Estimated by a model fitted to DFT

Task: estimate the ML-estimated HSE06 hybrid DFT result for interstitial fluorine complexed with a lithium-for-hafnium substitution (F_i–Li_Hf) in monoclinic hafnia in #14.
Answer: binding energy of the complex ((Li_Hf–F_i)^{-4} formed from Li_Hf^{-3} + F_i^{-1}, energy cost of separating the pair) -0.07 eV

Task: estimate the ML-predicted HSE06 hybrid DFT result for a palladium-for-carbon substitution complexed with a phosphorus-for-silicon substitution (Pd_C–P_Si) in 4H-silicon carbide in #186 (remark: shallow levels aren't counted).
Answer: (0/−1) defect level above the top of the valence band 2.3 eV

Task: estimate the ML-predicted HSE06 hybrid DFT result for a calcium-for-aluminum substitution complexed with a boron-for-aluminum substitution (Ca_Al–B_Al) in corundum (aluminum oxide).
Answer: binding energy of the complex (neutral defects, energy cost of separating the pair) 1.07 eV